All values below are estimates from a machine-learned model of what the named method would give, not calculations or measurements. Some random noise has been added.

This section concerns a pair made of a phosphorus substitutional on oxygen and boron in an interstitial position (P_O–B_i) in sinoite (disilicon dinitride oxide), whose binding energy Eb (neutral pair from neutral constituents, isolated defects minus complex) in ML-predicted HSE06 is 4.7 eV.
For reference, the ML-predicted HSE06 binding energy (drop in energy from two distant neutral defects to one neutral pair) for the La-on-W substitution adjacent to an adsorbed Ti atom in tungsten disulfide monolayer is 2.8 eV.
Result for F_i-Ta_i in wurtzite ZnO, ML-predicted HSE06 level, binding energy Eb for neutral pair from neutral constituents (energy released on pairing): 3.68 eV.
The predicted binding energy E$_{b}$ (neutral pair from neutral constituents, positive = bound) for zinc at an interstitial site paired with a tellurium atom occupying a fluorine lattice site in cubic CaF$_{2}$, using ML-predicted HSE06, is 5.36 eV.
The short answer is that the ML-predicted HSE06 binding energy of the complex for neutral pair from neutral constituents (positive = bound) for a V_C-Cuᵢ pair in 3C-silicon carbide is about 3.4 eV.
The short answer is that the ML-predicted HSE06 binding energy Eb (neutral pair from neutral constituents, positive means attraction) for a Br–As defect pair (BrO–AsMg) in MgO is about 0.1 eV.
Within the ML-predicted HSE06 approximation, the pair binding energy for neutral defects (positive means attraction) for S on N's site next to interstitial Ti in wurtzite AlN (P63mc) takes the value 0.0 eV.
ML-predicted HSE06 predicts the pairing energy for neutral defects (energy cost of separating the pair) for a nearest-neighbor Be_Hf–V_Si pair in zircon-type HfO4Si to be about 2.63 eV.
